Estimates for ideal, clean interfaces

According to estimated r2SCAN+rVV10, the hexagonal TaB₂(0001)/rhombohedral SrSn₂As₂(0001) interface has a work of separation W_sep of 1.89 J/m2.
At the estimated r2SCAN+rVV10 level, the cubic InP(100)/cubic AgBr(100) interface shows a work of separation W_sep of 0.97 J/m2.
At the estimated r2SCAN+rVV10 level, the orthorhombic CoAsS(010)/cubic Na₂O(110) interface shows a work of separation W_sep of 0.74 J/m2.
According to estimated r2SCAN+rVV10, the cubic Ta(100)/cubic NdPt₂(111) interface has a work of separation W_sep of 3.9 J/m2.